Machine-learning estimates, not calculations

| Formula | Theory | Remark | Work of separation [J/m²] |
|---|---|---|---|
| Cr2AlC (10-10)/Cr3C2 (101) | ML-predicted r2SCAN+rVV10 | - | 4.54 |
| Nb (100)/In (110) | ML-predicted r2SCAN+rVV10 | - | 3.09 |
| Pm-3m YZn(100) on Fm-3m NaF(100) | ML-predicted r2SCAN+rVV10 | this method failed a lab check: work of separation | 0.45 |
| Fm-3m Al(111) on I4/mmm NbGa3(101) | ML-predicted r2SCAN+rVV10 | - | 2.51 |
| SrTiN2 (001)/SiS2 (110) | ML-predicted r2SCAN+rVV10 | - | 0.32 |
| Fm-3m CoSi2(111) on I41/amd NbBO4(100) | ML-predicted r2SCAN+rVV10 | this method failed a lab check: work of separation | 1.51 |
| Cmcm HfTe5(010) on P-6m2 LiPd(10-11) | ML-predicted r2SCAN+rVV10 | - | 1.31 |
| Ta2N (11-2-1)/CsBr (110) | ML-predicted r2SCAN+rVV10 | this method failed a lab check: work of separation | 0.5 |
| MgAl2O4 (100)/RuS2 (100) | ML-predicted r2SCAN+rVV10 | - | 1.57 |
| BaZrO3 (100)/ZnIn2Se4 (001) | ML-predicted r2SCAN+rVV10 | - | 1.2 |
| Pm-3m TmTl(111) on F-43m Li2AgSb(110) | ML-predicted r2SCAN+rVV10 | this method failed a lab check: work of separation | 1.4 |
| P-6m2 ZrTe(10-10) on F-43m BP(110) | ML-predicted r2SCAN+rVV10 | this method failed a lab check: work of separation | 0.33 |
| PtIn2 (111)/ZnSiO3 (100) | ML-predicted r2SCAN+rVV10 | this method failed a lab check: work of separation | 1.33 |
| Cmcm V2B3(010) on I-4 ZnGa2Te4(100) | ML-predicted r2SCAN+rVV10 | this method failed a lab check: work of separation | 1.91 |
| CuS (0001)/Li2Se (111) | ML-predicted r2SCAN+rVV10 | this method failed a lab check: work of separation | 0.67 |
| Ni3N (10-11)/PbZrO3 (001) | ML-predicted r2SCAN+rVV10 | this method failed a lab check: work of separation | 2.11 |
| AlTi4N3 (0001)/ScS (100) | ML-predicted r2SCAN+rVV10 | - | 2.44 |
| NaBr (100)/SrZn2As2 (10-11) | ML-predicted r2SCAN+rVV10 | - | 0.44 |
| ZrRu (110)/AgInTe2 (110) | ML-predicted r2SCAN+rVV10 | this method failed a lab check: work of separation | 1.98 |
| Ca (001)/HfSi (210) (FeB structure) interface | ML-predicted r2SCAN+rVV10 | this method has passed no lab check, and failed one on pairs that react | 1.74 |
| Nb4N5 (100)/Nb3Se4 (11-20) | ML-predicted r2SCAN+rVV10 | - | 1.2 |
| Co2MnSi (110)/RuAl2 (111) | ML-predicted r2SCAN+rVV10 | this method failed a lab check: work of separation | 3.31 |
| TmIn3 (110)/MoP (10-10) | ML-predicted r2SCAN+rVV10 | - | 2.26 |
| YMg (110)/Cu3Au (110) | ML-predicted r2SCAN+rVV10 | - | 3.24 |